Estimated by a model fitted to DFT

We ran ML-predicted HSE on an In–As defect pair (In_Zr–As_Zr) in monoclinic zirconium dioxide and found that its binding energy (positive if they attract) (between neutral defects) is 3.25 eV. We ran estimated HSE on an O–In defect pair (O_C–In_Si) in 4H-silicon carbide (remark: shallow levels aren't counted) and found that its transition level above valence band (+1/0) is 2.58 eV.